Machine-learning estimates, not calculations

Compound  Case  Functional  Result
wurtzite AlN  Mg_Al-O_i complex  ML-predicted HSE06  binding energy (positive if they attract) (Mg_Al(0) + O_i(+1) → Mg_Al–O_i(+1)) 0.96 eV
ferroelectric orthorhombic HfO2  substitutional N on the O site in the first coordination shell of Ag at a site normally held by Hf  ML-estimated HSE06  energy gain upon Ag_Hf(-2) + N_O(+1) → Ag_Hf–N_O(-1) 1.99 eV